# Values estimated by a neural network (not simulated directly)

With ML-r2SCAN+rVV10 with HSE06 band edges, we obtain for the Ca2N–InSe monolayer interface (remark: this method failed a lab check) an electron barrier of 0.37 eV.

Calculations on Hf-Zr-Al-O-N glass (cation ratio Hf:Zr:Al = 55:23:22, N/(N+O) = 0.29) with ML-r2SCAN (remark: a learned potential made the glass) yield a static dielectric constant of 21.2.

Calculations on ZnGeInOx glass (Zn:Ge:In = 67:27:6) with ML-r2SCAN (remark: a learned potential made the glass) yield a static dielectric constant of 11.7.

Calculations on a P63/mcm Zr5Si3(10-10)/C2/m NiPS3(001) Schottky contact with ML-r2SCAN+rVV10 with HSE06 band edges (remark: this method failed a lab check) yield an electron barrier of 1.23 eV.